- amorphous As10Ga11Nb79: ML-r2SCAN+rVV10 (remark: a learned potential made the glass) density 7.98 g/cm³
- amorphous Te68Mg26Cu6 oxide: ML-r2SCAN+rVV10 (remark: a learned potential made the glass) density 5.13 g/cm³
- 36.1B2O3–51.7SiO2–12.2CaO glass (mol%): ML-r2SCAN+rVV10 (remark: a learned potential made the glass) density 2.15 g/cm³
- Si44Co34B12Te10 glass: ML-r2SCAN meta-GGA (remark: a learned potential made the glass) density 5.44 g/cm³